Crystal  Method  Remark  Change in threshold voltage [V]
SiO2/HfO2 (amorphous, dipole layer: Sc oxide, cation dose: 3.6×10¹⁴/cm²)  ML-r2SCAN  a learned potential made the glass; this method failed a lab check; the HfO2 is largely crystalline  -0.118
(La,Gd)Ox-inserted amorphous SiO2/HfO2 (inserted cations: 50% La, 50% Gd)  ML-r2SCAN  a learned potential made the glass; this method failed a lab check; the HfO2 is largely crystalline  -0.564
(Ca,Lu)Ox-inserted amorphous SiO2/HfO2 (inserted cations: 50% Ca, 50% Lu)  ML-r2SCAN  a learned potential made the glass; this method failed a lab check; the HfO2 is largely crystalline  -0.593
amorphous SiO2/HfO2 with an oxide layer of 75% Ti and 25% Rb  ML-r2SCAN  a learned potential made the glass; this method failed a lab check; the HfO2 is largely crystalline  -0.692
amorphous SiO2/HfO2 with an oxide layer of 50% Po and 50% Nb  ML-r2SCAN  a learned potential made the glass; this method failed a lab check; the HfO2 is largely crystalline  -0.790
(Na,Nb)Ox-inserted amorphous SiO2/HfO2 (inserted cations: 50% Na, 50% Nb)  ML-r2SCAN  a learned potential made the glass; this method failed a lab check; the HfO2 is largely crystalline  -1.029
amorphous SiO2/HfO2 with a dipole layer of Ac oxide  ML-r2SCAN  a learned potential made the glass; this method failed a lab check; the HfO2 is largely crystalline  -0.599
amorphous SiO2/HfO2 with an oxide layer of 50% P and 50% La  ML-r2SCAN  a learned potential made the glass; this method failed a lab check; the HfO2 is largely crystalline  -0.494
amorphous SiO2/HfO2 with an oxide layer of 75% Sr and 25% Ac  ML-r2SCAN  a learned potential made the glass; this method failed a lab check; the HfO2 is largely crystalline  -1.047
amorphous SiO2/HfO2 with an oxide layer of 50% La and 50% Li, at 10.9×10¹⁴ cations/cm²  ML-r2SCAN  a learned potential made the glass; this method failed a lab check; the HfO2 is largely crystalline  -0.793
(La,Sc)Ox-inserted amorphous SiO2/HfO2 (inserted cations: 75% La, 25% Sc)  ML-r2SCAN  a learned potential made the glass; this method failed a lab check; the HfO2 is largely crystalline  -0.540
amorphous SiO2/HfO2 gate stack with 3.6×10¹⁴ cations/cm² in its 50% Ge–50% Zr oxide dipole layer  ML-r2SCAN  a learned potential made the glass; this method failed a lab check; the HfO2 is largely crystalline  -0.083
(Mg,Mo)Ox-inserted amorphous SiO2/HfO2 (inserted cations: 75% Mg, 25% Mo)  ML-r2SCAN  a learned potential made the glass; this method failed a lab check; the HfO2 is largely crystalline  -0.279
(Sc,Eu)Ox-inserted amorphous SiO2/HfO2 (inserted cations: 50% Sc, 50% Eu)  ML-r2SCAN  a learned potential made the glass; this method failed a lab check; the HfO2 is largely crystalline  -0.268
amorphous SiO2/HfO2 with a dipole layer of Ta oxide  ML-r2SCAN  a learned potential made the glass; this method failed a lab check; the HfO2 is largely crystalline  -0.220
(Gd,Tc)Ox-inserted amorphous SiO2/HfO2 (inserted cations: 75% Gd, 25% Tc)  ML-r2SCAN  a learned potential made the glass; this method failed a lab check; the HfO2 is largely crystalline  -0.374
amorphous SiO2/HfO2 with an oxide layer of 75% Nb and 25% Zr  ML-r2SCAN  a learned potential made the glass; this method failed a lab check; the HfO2 is largely crystalline  -0.163
amorphous SiO2/HfO2 with a dipole layer of B oxide  ML-r2SCAN  a learned potential made the glass; this method failed a lab check; the HfO2 is largely crystalline  -0.140
(Nb,Tl)Ox-inserted amorphous SiO2/HfO2 (inserted cations: 75% Nb, 25% Tl)  ML-r2SCAN  a learned potential made the glass; this method failed a lab check; the HfO2 is largely crystalline  -0.426
SiO2/HfO2 (amorphous, dipole layer: Th oxide, cation dose: 3.6×10¹⁴/cm²)  ML-r2SCAN  a learned potential made the glass; this method failed a lab check; the HfO2 is largely crystalline  -0.413
amorphous SiO2/HfO2 with an oxide layer of 50% B and 50% Pr  ML-r2SCAN  a learned potential made the glass; this method failed a lab check; the HfO2 is largely crystalline  -0.423
(Ba,Rb)Ox-inserted amorphous SiO2/HfO2 (inserted cations: 75% Ba, 25% Rb)  ML-r2SCAN  a learned potential made the glass; this method failed a lab check; the HfO2 is largely crystalline  -1.555
amorphous SiO2/HfO2 with an oxide layer of In, at 10.9×10¹⁴ cations/cm²  ML-r2SCAN  a learned potential made the glass; this method failed a lab check; the HfO2 is largely crystalline  -0.168
amorphous SiO2/HfO2 gate stack with 3.6×10¹⁴ cations/cm² in its 50% Mg–50% Ti oxide dipole layer  ML-r2SCAN  a learned potential made the glass; this method failed a lab check; the HfO2 is largely crystalline  -0.180
(Bi,Sr)Ox-inserted amorphous SiO2/HfO2 (inserted cations: 75% Bi, 25% Sr)  ML-r2SCAN  a learned potential made the glass; this method failed a lab check; the HfO2 is largely crystalline  -0.902
(Mg,Ta)Ox-inserted amorphous SiO2/HfO2 (inserted cations: 75% Mg, 25% Ta)  ML-r2SCAN  a learned potential made the glass; this method failed a lab check; the HfO2 is largely crystalline  -0.256
(Ce,Y)Ox-inserted amorphous SiO2/HfO2 (inserted cations: 50% Ce, 50% Y)  ML-r2SCAN  a learned potential made the glass; this method failed a lab check; the HfO2 is largely crystalline  -0.450
(Li,Al)Ox-inserted amorphous SiO2/HfO2 (inserted cations: 75% Li, 25% Al)  ML-r2SCAN  a learned potential made the glass; this method failed a lab check; the HfO2 is largely crystalline  -0.674
(Te,V)Ox-inserted amorphous SiO2/HfO2 (inserted cations: 50% Te, 50% V)  ML-r2SCAN  a learned potential made the glass; this method failed a lab check; the HfO2 is largely crystalline  -0.665
amorphous SiO2/HfO2 with a dipole layer of Na oxide  ML-r2SCAN  a learned potential made the glass; this method failed a lab check; the HfO2 is largely crystalline  -1.634